Rough figures, taken from calculations and perturbed at random.

Q: What is the approximate r²SCAN+rVV10 work of interfacial separation for rhombohedral MoS2(0001) grown on Cu3NbS4(110)? A: 0.52 J/m2.
For Sr on Hf's site next to a vacancy of O in monoclinic HfO2 (P21/c), the minimum computed energy of the pair at 4.87 Å relative to the pair at its shortest separation (total charge 0) expected from approximate DFT (r2SCAN) is 1.20 eV.
With exchange and correlation described by approximate r²SCAN with HSE06 band edges, the ΦBp for Ti3Rh5 on Si(111) (remark: this method failed its lab check) is 0.56 eV.
Estimated impurity energy at the interface relative to the Si interior for P_Ge or P_Si at the Ge/Si(111) interface (1.95×10¹⁴ per cm²) (approximate DFT (r2SCAN)): 0.0 eV.
In approximate PBE0, the Eb for (Cl_O–Si_Zn)³⁺ formed from Cl_O⁺ + Si_Zn²⁺ (isolated defects minus complex) associated with a silicon atom occupying a zinc lattice site adjacent to a chlorine atom occupying an oxygen lattice site (Si_Zn–Cl_O) in zincite (ZnO) is -1.48 eV.
Approximate hybrid DFT (HSE06) ΔE for impurity transfer (bulk Si → bulk Si0.5Ge0.5) for Sb substituting for Ge or Si at the Si0.5Ge0.5/Si(110) heterointerface (1.19×10¹⁴ per cm²) (remark: the alloy is an ordered stand-in): 0.0 eV.
The ΔEv (film relative to the substrate) that approximate r²SCAN+rVV10 with HSE06 band edges assigns to Pnma Sb2S3(101) on R-3m Sr2NI(10-11) is about -0.39 eV.
Q: What is the approximate hybrid DFT (HSE06) ΔEm for migration in the (0 0 1) plane for migration of the lithium interstitial in bulk 2H-MoS2 (1+ charge state)? A: about 0.38 eV.
The predicted Eb for neutral defects (isolated defects minus complex) for nitrogen on a lattice site adjacent to gold on a lattice site (N_Si–Au_Si) in diamond cubic Si, using approximate hybrid DFT (HSE06), is about 1.51 eV.
The predicted E_seg relative to the bulk for a-Ti0.33Si0.67/Si interface model 4 with Sn_Si in plane 2 (site 2, 4 Si in the first shell), using approximate HSE06+SOC, is -0.15 eV.
Note that the approximate r²SCAN with HSE06 band edges ΦBp for an Au/H-terminated diamond(001) Schottky junction (remark: this method failed its lab check) is about 0.6 eV.
Approximate r²SCAN+rVV10 with HSE06 band edges puts the ΔEv (bottom layer relative to the top layer) for 1L-BiI3/1L-In2Se3-oct (remark: this method failed a lab check: barrier for holes) at about -0.85 eV.
The ΔEv (film relative to the substrate) that approximate r²SCAN+rVV10 with HSE06 band edges assigns to TlCl(110)/KrF2(101) is about 2.74 eV.
According to approximate r²SCAN+rVV10, the work of interfacial separation for Bi2Al4O9(010) grown on GeSe(001) equals about 0.35 J/m2.
The approximate r²SCAN+rVV10 with HSE06 band edges result for the ΔEc (top layer relative to the bottom layer) of 1L-HfSe3/1L-ZrS2 is about 0.42 eV.
Method: approximate DFT (r2SCAN); property: energy difference ΔE for Si-site substitution in the first Si atomic layer, measured from the main interface site; structure: Ga in place of Ge or Si at the interface of Si0.5Ge0.5 on Si(111) (1.95×10¹⁴ per cm²) (remark: the alloy is an ordered stand-in); value: 0.19 eV.
When Cl on O's site next to N on O's site in monoclinic ZrO2 (P21/c) (remark: the host may rearrange around Cl_O–N_O(+2)) is treated with approximate hybrid DFT (HSE06), the E_CBM - E(2+/0) is about 2.70 eV.
